Surrogate-model predictions

NdB6 (111) on top of Cu3Au (111) was studied in estimated r2SCAN+rVV10, where its separation work equals 2.04 J m-2.